Surrogate-model predictions

When Be at a Ga site next to K on the Ga site in zinc-blende GaAs (space group F-43m) is calculated with ML-predicted HSE06, the binding energy with the Fermi level at the valence band's top is 0.66 eV. We ran ML-predicted r2SCAN on interstitial S diffusion in WSe2 (space group P63/mmc) (bulk 2H, charge -2) and found that its rate-limiting migration barrier is 1.39 eV. We ran surrogate HSE06 on Ga on O's site next to interstitial vanadium (V, which isn't a vacancy) in rhombohedral LaAlO3 (space group R-3c) and found that its complex binding energy (energy cost of separating the pair) for Ga_O¹⁺ + vanadiumᵢ²⁺ ⇌ (Ga_O-vanadiumᵢ)³⁺ is 0.75 eV. We ran ML-predicted r2SCAN on the interstitial Fe atom in the 0 charge state in anatase TiO2 and found that its diffusion barrier is 0.86 eV. We ran ML-estimated HSE06 on the Be_i-Cu_i complex in monoclinic HfO2 (space group P21/c) (remark: shallow levels aren't counted) and found that its CBM-referenced depth of ε(+3/+1) is 1.72 eV. We ran ML-estimated r2SCAN on the +1 state of Ta_i in GaSb (zinc-blende) and found that its migration barrier is 1.34 eV. We ran ML-r2SCAN on Te(i) with charge 0 in ZnO (wurtzite) and found that its long-range migration barrier is 0.79 eV. When the nearest-neighbour pair of the Al-on-In substitution and one O atom in an interstitial position in crystalline InGaZnO4, with Ga and Zn ordered in rows is calculated with ML-estimated HSE06, the binding energy with pair and constituents neutral is 0.4 eV. We ran estimated HSE06 on Be on Zr's site next to interstitial Cu in baddeleyite (ZrO2) (remark: shallow levels aren't counted) and found that its ε(-1/-3) − E_V is 5.07 eV. When Y in place of one B atom next to a vacant N site in h-BN (space group P63/mmc) is calculated with ML-estimated HSE06, the binding energy (attraction positive) for Y_B(0) + v_N(0) → Y_B–v_N(0) is 3.96 eV. When a N_i interstitial beside Be at a Si site in 4H-SiC (space group P63mc) is calculated with ML-estimated HSE06, the binding energy, neutral complex from neutral partners is 3.46 eV. When a Ga atom occupying an O site paired with an extra, interstitial N atom in corundum (Al2O3) is calculated with estimated HSE06, the reaction energy gain for Ga_O(-2) + N_i(-1) → Ga_O–N_i(-3) is -0.35 eV. We ran surrogate HSE06 on the Ga_N-Sr_Ga pair in α-GaN and found that its binding energy (positive if they attract) (Ga_N(+2) + Sr_Ga(-1) → Ga_N–Sr_Ga(+1)) is 2.05 eV. When Mo at a site normally held by Ga with the Li_i defect as its nearest neighbour in beta-Ga2O3 (space group C2/m) is calculated with estimated HSE06 (remark: shallow levels aren't counted), the transition level above valence band (+4/+3) is 1.05 eV. When Mo interstitial with charge 0 in zinc-blende BAs is calculated with surrogate r2SCAN, the energy barrier for diffusion (excluding formation) is 1.85 eV. When substitutional Lu on the Al site immediately neighbouring the S-on-N substitution in wurtzite AlN is calculated with ML-HSE06, the E_B (neutral) is 0.21 eV. When As at a site normally held by Si with substitutional Fe on the Si site as its nearest neighbour in α-quartz SiO2 is calculated with surrogate HSE06 (remark: shallow levels aren't counted), the ε(0/-2) above the valence band maximum is 5.34 eV. We ran estimated HSE06 on interstitial C atoms carrying total charge +2 in hexagonal La2O3 and found that its kinetic barrier to long-range diffusion is 1.39 eV. When a complex of a single As atom replacing Sc and the Cd_Sc substitutional defect at nearest-neighbour separation in bixbyite Sc2O3 is calculated with estimated HSE06, the neutral binding energy is 2.01 eV. When the Hf_In-C_i pair in bixbyite In2O3 is calculated with ML-predicted HSE06, the binding energy in the neutral charge state is 0.31 eV. When the Zr_Si substitutional defect and Zn on the Si sublattice side by side in silicon is calculated with surrogate HSE06, the fixed-charge binding energy (q = -1) is 0.6 eV. When a Zr-on-Si substitution paired with a vanadium interstitial in beta-silicon nitride is calculated with estimated hybrid DFT (HSE06), the binding energy (> 0 is attractive) for (Zr_Si–vanadiumᵢ)⁻³ formed from Zr_Si⁻² + vanadiumᵢ⁻¹ is 0.61 eV. When the first-neighbour pair formed by Ge on the Si sublattice and an extra Na atom between lattice sites in zircon (ZrSiO4) is calculated with ML-estimated HSE06, the binding energy (positive if they attract) (Ge_Si(0) + Na_i(+1) → Ge_Si–Na_i(+1)) is 0.16 eV. When N at an O site beside Mo replacing a Sn atom in cassiterite (SnO2) is calculated with surrogate HSE06, the binding energy, neutral complex from neutral partners is 1.3 eV. When the nearest-neighbour pair of one N atom in place of a host O atom and Sc substituting for Zr in Hf0.5Zr0.5O2 in hafnia's polar orthorhombic form, with Hf and Zr in alternate (001) planes is calculated with ML-estimated HSE06, the neutral complex dissociation energy is 1.52 eV. When one Se atom in place of a host O atom with substitutional Al on the Hf site as its nearest neighbour in hafnon (HfSiO4) is calculated with ML-estimated HSE06 (remark: shallow levels aren't counted), the transition level above valence band (+2/+1) is 1.17 eV. We ran ML-HSE06 on Cl on the O site next to Si substituting for Cu in Cu2O (space group Pn-3m) (remark: shallow levels aren't counted) and found that its transition level above valence band (+1/0) is 0.42 eV. We ran surrogate HSE06 on C on O's site next to Mn on Si's site in Si2N2O (space group Cmc21) (remark: shallow levels aren't counted) and found that its ε(-2/-3) − E_V is 5.17 eV. We ran surrogate HSE06 hybrid DFT on a pair made of vanadium on a lattice site and a H interstitial in diamond-cubic germanium and found that its E_bind (vanadium_Ge[-] + H_i[+] -> (vanadium_Ge–H_i)[0], positive = bound) is 1.19 eV. When Se(i)(0) in zinc-blende ZnTe is calculated with ML-estimated HSE06, the energy barrier for diffusion (excluding formation) is 0.72 eV.